Predictions of a model fitted to DFT for real and hypothetical materials (not simulated directly)

[ML-r²SCAN+rVV10] GdRhCl6 [C2]: distance to the next conduction band of its spin = 0.08 eV